Machine-learning estimates, not calculations

compound  space group  case  functional  remark  result
diamond cubic Si  Fd-3m  interstitial Ni next to interstitial Si  ML-predicted HSE06  -  binding energy with the Fermi level at the conduction band's bottom 0.84 eV
sapphire (Al2O3)  -  P_Al substitutional defect next to the N-on-O substitution  estimated HSE06  shallow levels aren't counted  transition level above valence band (+5/+3) 0.42 eV
ZrSiO4  I41/amd  interstitially diffusing Ge [0], zircon-type  ML-estimated r2SCAN  -  migration energy 0.38 eV
ZnTe  F-43m  complex of a F atom occupying a Te site and Sn on the Zn site  ML-estimated HSE06  shallow levels aren't counted  transition level above valence band (+3/+1) 0.28 eV
cubic diamond (C)  -  substitutional tin on the carbon sublattice paired with tellurium substituting for carbon  surrogate HSE06  -  energy lowering upon pairing, Sn_C(0) + Te_C(+1) → Sn_C–Te_C(+1) -1.61 eV
monoclinic HfO2  -  Lu replacing a Hf atom paired with an extra, interstitial O atom  ML-predicted HSE06  -  neutral-state association energy 1.04 eV
germanium  -  Te replacing a Ge atom beside P substituting for Ge  ML-HSE06  -  fixed-charge binding energy (q = +1) 0.33 eV
wurtzite AlN  -  complex of a vacancy on the Al sublattice and the Fe_Al substitutional defect at nearest-neighbour separation  ML-HSE06  -  stabilization energy of the pair in Fe_Al(0) + v_Al(-2) → Fe_Al–v_Al(-2) 0.4 eV